Estimates, from a fitted model

For each compound: ML-estimated highest phonon frequency [cm-1]; ML-estimated bulk modulus [GPa]; ML-estimated thermal conductivity [W/(m K)]
NbGaCu2O6: 859, 87, 2.95
Cs2YbCl5: 270, 16.4, 0.94
KB8: 1204, 134, 41.4
Sr2ZrWO6: 780, 167, 3.37
N2HfO2: 1553, 115, 4.84
NbTlSi3O9: 1183, 61, 2.09
Mn0.4Cu0.6Al2O4: 795, 197, 6.2
La0.97Ce0.03I2: 158, 23.4, 2.30
Rb0.8K0.2F: 201, 28.8, 1.46
Cs6MnRe2F18: 623, 19.7, 0.97
MgZn2WO6: 821, 157, 3.14
Zr4Cu3NiMo3O18: 858, 125, 2.37
Ag2CdSnS4: 347, 51, 0.97
SrAs3O5 (P21/m): 804, 41.7, 2.15
Ba2AuSi3: 412, 57, 2.93
Y3CoAlS7: 466, 70, 1.48
Rb2NaBiCl6: 261, 19.5, 0.51
CsS0.0561O1.8139: 1187, 20.0, 0.73
Cs2Na0.95Ag0.05YCl6: 285, 20.9, 0.71
IInSe2O8: 864, 31.3, 1.28
V5Cu8SbO23: 940, 61, 2.25
LaFeAsS: 323, 77, 2.73
LiCa0.8Ba0.2Si2: 484, 49.2, 3.61
CsLiCl2: 274, 19.3, 0.77
Ge0.98Ga0.02 (Fd-3m): 306, 70, 15.4
NiGa2Se4: 309, 39.1, 3.68
Cu3BiSe3: 216, 39.0, 0.483
CuC2Cl3 (Cmcm): 1280, 12.7, 1.34
CsVTeF4: 639, 13.8, 0.77
Ba2VBiO6 (No. 36): 848, 50.1, 1.27
Mg2As0.05P1.95O7: 1218, 120, 4.74
KCoSi3: 444, 74, 17.1